# Neural-network predictions for known or invented materials

BiInTe3 [R3m]; ML-G0W0 with spin-orbit coupling; predicted energy band gap 0.52 eV
RbMn4F10 [I4/m]; ML-HSE06 hybrid DFT; predicted energy band gap 0.08 eV
SrLa5Sn4SbSe13 [P-3m1]; ML-HSE06 hybrid DFT; predicted energy band gap 1.22 eV
Sr2AgBi [Cmcm]; ML-HSE06 hybrid DFT; predicted energy band gap 0.03 eV
Cu8In7SbSe8S8 [C2]; ML-G0W0 with spin-orbit coupling; predicted energy band gap 0.44 eV
Hf3Ti21W8N48 [Cmc21]; ML-HSE06 hybrid DFT; predicted energy band gap 1.46 eV
Sc3P2As [I4/mmm]; ML-HSE06 hybrid DFT; predicted energy band gap 0.00 eV
Sn3Sb4As2S3 [R3m]; ML-HSE06 hybrid DFT; predicted energy band gap 0.00 eV
Sr2ZrWO6 [Pm]; ML-HSE06 hybrid DFT; predicted energy band gap 0.86 eV
BaSiAs2 [I-42d]; ML-HSE06 hybrid DFT; predicted energy band gap 1.05 eV
K2Sr2Th3N6 [P1]; ML-HSE06 hybrid DFT; predicted energy band gap 2.01 eV
CsKLi2Th2Te6 [P-1]; ML-HSE06 hybrid DFT; predicted energy band gap 2.26 eV
Mg3Sn6Sb4P2 [I4mm]; ML-HSE06 hybrid DFT; predicted energy band gap 0.00 eV
Tl3Te3As2PO15 [R3]; ML-HSE06 hybrid DFT; predicted energy band gap 4.07 eV
SrHfTe3 [C2/m]; ML-HSE06 hybrid DFT; predicted energy band gap 0.88 eV
Ca2ZnSi2O7 [C2/m]; ML-HSE06 hybrid DFT; predicted energy band gap 5.78 eV
NaLi3TiS4 [Cm]; ML-HSE06 hybrid DFT; predicted energy band gap 3.31 eV
Tl2PdSe2 [Cmc21]; ML-HSE06 hybrid DFT; predicted energy band gap 0.15 eV
C10H10Br4N4Cu [C2/c]; ML-HSE06 hybrid DFT; predicted energy band gap 2.77 eV
Cs2ZnI4 [P2/m]; ML-HSE06 hybrid DFT; predicted energy band gap 4.19 eV
SrMo2O7 [Pa-3]; ML-HSE06 hybrid DFT; predicted energy band gap 5.51 eV
Li5C16F3 [P321]; ML-HSE06 hybrid DFT; predicted energy band gap 0.00 eV
Cs4Ag2VAsS8 [F222]; ML-HSE06 hybrid DFT; predicted energy band gap 2.37 eV
LaInAs2 [Cmc21]; ML-DD-r2SCANH with spin-orbit coupling; predicted energy band gap 0.77 eV
Rh2Pd6ZnIn7 [Fd-3m]; ML-HSE06 hybrid DFT; predicted energy band gap 0.00 eV
ZrScCu6Ge4 [C2/m]; ML-HSE06 hybrid DFT; predicted energy band gap 0.00 eV
Ca24Hf7AuO32 [C2/m]; ML-PBE0; predicted energy band gap 0.94 eV
LaSc2SbAs2 [Ccce]; ML-HSE06 hybrid DFT; predicted energy band gap 0.00 eV
Fe2Ti2O7 [Fd-3m]; ML-HSE06 hybrid DFT; predicted energy band gap 2.85 eV
Ba6Sc2Si5S19 [Pm]; ML-HSE06 hybrid DFT; predicted energy band gap 3.43 eV
KRb2HfInF10 [Fm-3m]; ML-HSE06 hybrid DFT; predicted energy band gap 8.20 eV
TiS [P63/mmc]; ML-HSE06 hybrid DFT; predicted energy band gap 0.00 eV